- Bi2FeGaO6 (R3): ML-HSE06, on the structure from r²SCAN+U ion-clamped dielectric constant 5.74
- a-La₀.₄₅Sn₀.₃₂Zn₀.₂₃O₁.₅₅: ML-r²SCAN+rVV10 (remark: a learned potential made the glass) formation energy -2.62 eV per atom
- Nd2MoO6 (I41/acd), (116) surface, from the bulk band edges: ML-HSE06 (remark: 4f levels left out) ionization energy 7.05 eV
- Ge2Si3Se5 (P21): ML-r²SCAN+rVV10 effective mass (holes) 0.72 m_0
- TiCr₂Co₉(112̄0) surface (R3m, rhombohedral): ML-r2SCAN surface energy per unit area 2.50 J/m^2
- amorphous Si67Al24Cr9 oxynitride with 39% N: ML-r²SCAN+rVV10 (remark: a learned potential made the glass) formation energy -2.15 eV per atom
- BaTe₂O₇ (P2₁2₁2₁, orthorhombic), point defect N(O): ML-HSE06 (remark: further charges may be stable) (0/-) defect level above the top of the valence band 2.13 eV
- monolayer Bi₂Te₃ on a W(110) electrode: ML-r²SCAN+rVV10 with HSE06 band edges (remark: this method failed a lab check) n-SBH -0.61 eV
- monolayer MoSe₂ on a WSi₂(110) electrode: ML-r²SCAN+rVV10 with HSE06 band edges (remark: this method failed a lab check) n-SBH 0.60 eV
- Ca₃AlP₃ (Pnma, orthorhombic), point defect Si(P): ML-r²SCAN with HSE06 band edges (remark: further charges may be stable) (+/0) defect level above the top of the valence band 0.22 eV
- monolayer GaTe on a VN(100) electrode: ML-r²SCAN+rVV10 with HSE06 band edges (remark: this method failed a lab check) n-SBH 0.41 eV
- HgZn₂Te₃ (P6̄2c, hexagonal), temperature: 300: ML-r²SCAN+rVV10 mean κ_lat at 300 K with no phonon–isotope scattering (r2SCAN phonon BTE) 1.52 W/m·K
- In15Ga4Co5Pt4 (R3m): ML-r2SCAN estimated band-gap energy 0.00 eV
- RbAg₂F₄ (Fddd, orthorhombic): ML-r2SCAN (remark: without LO-TO splitting) ω_max(Γ) 404 cm^-1
- Ni(001) on a layered boron nitride-structured BN(0001) substrate: ML-r²SCAN+rVV10 with HSE06 band edges n-SBH 2.82 eV
- Ba₂ZnSe₃ (I4/m, tetragonal): ML-r²SCAN+rVV10 mean κ_lat at 300 K with no phonon–isotope scattering (r2SCAN phonon BTE) 1.12 W/m·K